Throughout this document, values are a machine-learned model's estimates of what the named functional would produce, not calculations or measurements. Some random noise has been added.

For the segregation energy (minimum dopant energy over interface sites minus its energy within the semiconductor) for Ta at an interstitial site at an interface site in the amorphous Ta0.6Si0.4O2.3/Si(001) stack (remark: an idealized interface; a learned potential made the glass), the ML-estimated r2SCAN value is -0.2 eV.
We consider the Ag(001)/Ru-ended caesium chloride-type RuSi(111) interface with 9.4 atoms of H per square nanometre (remark: this method has passed no lab check, and failed one on pairs that react), for which the ML-estimated r2SCAN+rVV10 relaxed separation energy per unit area is about 2.15 J/m2.
Within the ML-estimated r2SCAN approximation, the segregation energy (minimum dopant energy over interface sites minus its energy within the semiconductor) for Al at an interstitial site located at the Si(001)/Pt2Ge boundary (remark: an idealized interface) takes the value -4.2 eV.
In ML-estimated HSE06, the binding energy (drop in energy from two distant neutral defects to one neutral pair) associated with the nearest-neighbour pair of Cu substituting for Si and a single Ca atom replacing Si in silicon is about 2.2 eV.
For the Sn(100)/MoN(0001) (δ-MoN structure) stack with B at 3.5 atoms per nm² between the layers (remark: not checked against measurements), we find the ML-estimated r2SCAN relaxed work of separation to be about 1.1 J/m2.
With the ML-estimated r2SCAN functional, the bulk-to-interface segregation energy for P at a site normally held by Si at the interface that Si(001) forms with BaSi6 (relaxed from COD 8103027) (remark: an idealized interface) works out to about -1.20 eV.
In the ML-estimated HSE06 description of the nearest-neighbour pair of a single Zr interstitial and the Cl_i defect in bulk 2H-WSe2, the pairing energy (isolated neutral defects minus neutral pair, positive if bound) is about 1.9 eV.
With exchange and correlation described by ML-estimated HSE06, the binding energy (neutral pair relative to its separate neutral parts, positive if bound) for a complex of a single Mn interstitial and Ta occupying one Ga site at nearest-neighbour separation in β-Ga2O3 is about -0.09 eV.
ML-estimated HSE06 puts the stepwise interstitial binding energy for a vacant site bordered by two Be in substitutional positions in Si after capturing an interstitial Cr atom (remark: all defects neutral) at 2.02 eV.
Evaluating the relaxed separation work (lower of the values for leaving the impurity on the film or on the substrate) for the interface between Al(111) and CrB-type TaB(101) containing an amount of S equivalent to 2/3 ML (remark: this method has passed no lab check, and failed one on pairs that react) with ML-estimated r2SCAN+rVV10 gives 1.0 J/m2.
Estimated work of separation (relaxed, with the impurity staying on whichever surface gives the lower energy) for a film of Al(111) on tugarinovite-type MoO2(010) with a sheet density of 1.2e15 S atoms per cm² at the interface (remark: this method has passed no lab check, and failed one on pairs that react) (ML-estimated r2SCAN+rVV10): 1.2 J/m2.
ML-estimated r2SCAN puts the minimum segregation energy (interface minus semiconductor interior, at the most favourable site) for a single Te atom replacing Si at the interface of La on Si(110) (remark: an idealized interface) at about -3.49 eV.
We consider substitutional Mn in the first coordination shell of interstitial Ru in Ge (Fd-3m) (remark: all defects neutral), for which the ML-estimated HSE06 pair binding energy is 2.1 eV.
